ML-r2SCAN gives cubic PtNi₂O₄ in Fd3̄m a magnetisation of 0.04 T.